ML estimates for real and hypothetical materials

The (0001) surface of La9In3C2 in P-3m1 was studied in ML-r²SCAN+rVV10, where its WF equals 3.15 eV.

Within ML-HSE06 + spin-orbit coupling, AlGaSb (Al content 43.75%)/In₀.₃₇₅Al₀.₆₂₅As₀.₂₅Sb₀.₇₅ (substrate: In₀.₇₅Al₀.₂₅As(001)) (remark: this method failed a lab check) is found to have a VBO (first layer − the second layer) of 0.16 eV.

Within ML-r2SCAN, HfTi₁₉Si₆B₄C in P3̄1m is found to have an enthalpy of formation of -0.66 eV atom⁻¹.

As–Sb glass (73 at.% As and 27 at.% Sb) was studied in an ML model of a learned potential, where its mass density (ρ) equals 5.22 g/cc.

Within ML-HSE06 + spin-orbit coupling, AlP/AlGaP (Al content 81.25%) (substrate: GaAs(110)) (remark: this method failed a lab check) is found to have a CBO (second layer − the first layer) of 0.09 eV.

The (100) surface plane of SnSeO in P2₁/c (from the bulk band edges) was studied in ML-HSE06, where its ionization potential equals 6.60 eV.

The (110) surface plane of Li₂Sc₂SiSe₆ in Cc was studied in ML-r2SCAN, where its surface energy per unit area equals 0.38 J/m².

Cu and Li on each other's sites in LiCuNbO4 in Imma (charge: 0) was studied in ML-r2SCAN, where its E_f (close antisite pair) equals 0.26 eV.

Within ML-r2SCAN, Ba₂ZnRh₂ in Immm is found to have a predicted E_gap of 0.00 eV.

Within ML-r2SCAN, a largely disordered CrIn gate on Al₂O₃ (remark: a learned potential made the glass; this method failed a lab check) is found to have an effective metal work function of 4.09 eV.

A missing Eu atom (v_{Eu}) in EuGa₂As₂O₇ in R32 (in the growth that favours it most) was studied in ML-r²SCAN with HSE06 band edges (remark: further charges may be stable), where its formation energy (E_F = E_g/2) equals 0.91 eV.

Within ML-r²SCAN+U and HSE06, NaInI₄ in P2₁/c is found to have an optical permittivity ε_opt of 3.74.

Pd₃Ga₅ in Cmcm was studied in ML-r2SCAN, where its electrical resistivity at 300 K equals 20.0 micro-ohm cm.

amorphous Hf1O1.22N0.52 on In2AsP was studied in ML-r²SCAN with hybrid band edges (remark: a learned potential made the glass; this method failed a lab check), where its CBO (insulator − the semiconductor) equals 2.34 eV.

The (111) surface plane of Ti₅Pt₄Ga in P4/mmm was studied in ML-r2SCAN, where its surface energy per unit area equals 1.92 J/m².

LiGa(111) on top of Rb₂Se₃(110) was studied in ML-r²SCAN+rVV10 with HSE06 band edges (remark: this method failed a lab check), where its n-SBH equals 0.46 eV.

Within ML-r²SCAN+rVV10, O₁₂H₁₀P₄ in C2/c is found to have a m_e* of 1.79 m_e.

the Mo₂B–Si(001) interface, with interfacial In was studied in ML-r2SCAN, where its interface energy equals 1.37 J/m².

The (131) surface of Ta3IrN in Cmcm was studied in an ML model of the study of adsorption in HSE06+D4 (starting from r²SCAN's structures), where its HSE06-D4 E_ad of H equals -1.15 eV.

TeOsW₃CS₇ in C2/m was studied in ML-r2SCAN, where its r2SCAN-calculated ε_inf equals 12.0.

Within ML-r2SCAN, Ru₄PtGa₅ in P4/mmm is found to have a modulus of rigidity of 89 GPa.

Within ML-PBEsol, the (010) surface plane of Mo₂Rh₉Se₁₆ in P1̄ is found to have a WF of 5.13 eV.

Within ML-r²SCAN+rVV10, amorphous Ti72Ta26Zn2 oxide (remark: a learned potential made the glass) is found to have a mass density (ρ) of 5.21 g/cc.

Within ML-r²SCAN+rVV10 with HSE06 band edges, AuSn(0001) on top of ScCl₃(0001) (remark: this method failed a lab check) is found to have an n-SBH of 0.80 eV.

Ti₂Tm₂B₃ in R3̄m was studied in ML-r²SCAN+rVV10, where its compression modulus equals 110 GPa.

Within ML-r²SCAN+U, Rb₅Na₂PuZn₂F₁₆ in I4/m is found to have a m_e* of 35 m_e.

amorphous Si82La9Cu9 was studied in ML-r2SCAN (remark: a learned potential made the glass; the modulus is about 15% above a fully relaxed glass's), where its tensile modulus equals 91 GPa.

Within ML-r2SCAN, FeAl₂Te₄ in Pc is found to have a m_e* of 5.5 m_e.

Fe–B–C glass (25 at.% Fe, 6 at.% B and 69 at.% C) was studied in ML-r2SCAN (remark: a learned potential made the glass), where its mass density (ρ) equals 5.46 g/cc.

Within ML-r2SCAN, Zr2Si on diamond(110) is found to have an interface energy of 3.61 J/m².

Within ML-r2SCAN, largely disordered Y on amorphous ZrO2 with 7 O/nm² between them (remark: a learned potential made the glass; this method failed a lab check) is found to have an effective metal work function of 3.47 eV.

As–Sb–Se glass (26 at.% As, 14 at.% Sb and 60 at.% Se) was studied in ML-r²SCAN+rVV10 (remark: a learned potential made the glass), where its tensile modulus equals 16.2 GPa.